{"compound": "NbNa₂AsO₆", "space_group": "Ima2, orthorhombic", "method": "ML-HSE06", "high-frequency dielectric constant": 3.72}
{"compound": "AlGa4Si4Ge2As5", "space_group": "P1", "method": "ML-HSE06", "high-frequency dielectric constant": 11.3}
{"compound": "WSeS", "space_group": "P31m, trigonal", "method": "ML-r2SCAN and r2SCAN+rVV10", "high-frequency dielectric constant": 11.4}
{"compound": "Cd₂Ge₂As₃P", "space_group": "C2, monoclinic", "method": "ML-r²SCAN", "ε_∞ (r2SCAN)": 13.5}
{"compound": "CoZnBa₂Si₄O₁₂", "space_group": "C2, monoclinic", "method": "ML-HSE06", "high-frequency dielectric constant": 2.87}
{"compound": "B₃AsO₆", "space_group": "C2/c, monoclinic", "method": "ML-r²SCAN", "high-frequency dielectric constant": 2.90}
{"compound": "CdCa₂N₂", "space_group": "Cmc2₁, orthorhombic", "method": "ML-r²SCAN", "high-frequency dielectric constant": 6.66}
{"compound": "Fe3O3(AsO4)", "space_group": "Pm", "method": "ML-HSE06", "high-frequency dielectric constant": 4.37}
{"compound": "SrLaGeNbO6", "space_group": "P21", "method": "ML-HSE06, on the structure from r2SCAN", "high-frequency dielectric constant": 5.00}
{"compound": "RuBi2", "space_group": "Pnnm", "method": "ML-r²SCAN", "high-frequency dielectric constant": 25.7}
{"compound": "WBiO₄", "space_group": "I4₁22, tetragonal", "method": "ML-HSE06", "high-frequency dielectric constant": 6.83}
{"compound": "SrGeTeAsBr₅", "space_group": "P2₁/c, monoclinic", "method": "ML-HSE06", "high-frequency dielectric constant": 5.08}
{"compound": "CeHg₂O₄", "space_group": "C2/c, monoclinic", "method": "ML-r2SCANh", "high-frequency dielectric constant": 5.46}
{"compound": "Gd₃Na₆K₃AtBr₁₉", "space_group": "C2/c, monoclinic", "method": "ML-HSE06", "high-frequency dielectric constant": 2.89}
{"compound": "Sb2BrClO2", "space_group": "Cm", "method": "ML-HSE06", "high-frequency dielectric constant": 4.67}
{"compound": "AlIn6Ga2Bi3S18", "space_group": "P4/nmm", "method": "ML-HSE06", "high-frequency dielectric constant": 7.02}
{"compound": "Fr3IO5", "space_group": "Cmcm", "method": "ML-r²SCAN", "high-frequency dielectric constant": 3.08}
{"compound": "AgSr₃O₆", "space_group": "P2/m, monoclinic", "method": "ML-r²SCAN", "high-frequency dielectric constant": 5.95}
{"compound": "CdAg₂GeS₄", "space_group": "C2/c, monoclinic", "method": "ML-r²SCAN", "ε_∞ (r2SCAN)": 6.58}
{"compound": "InAl₂Sc₃N₆", "space_group": "I4̄2d, tetragonal", "method": "ML-r²SCAN", "ε_∞ (r2SCAN)": 5.64}
{"compound": "NbCs₃S₄", "space_group": "Pnma, orthorhombic", "method": "ML-r2SCAN and r2SCAN+rVV10", "high-frequency dielectric constant": 3.60}
{"compound": "Cu₁₂K₃CsSe₈", "space_group": "R3̄m, rhombohedral", "method": "ML-r²SCAN", "ε_∞ (r2SCAN)": 5.38}
{"compound": "RaI₂O₆", "space_group": "C2/c, monoclinic", "method": "ML-r²SCAN", "high-frequency dielectric constant": 3.39}
{"compound": "CrLiCsO₄", "space_group": "P31c, trigonal", "method": "ML-HSE06", "high-frequency dielectric constant": 2.67}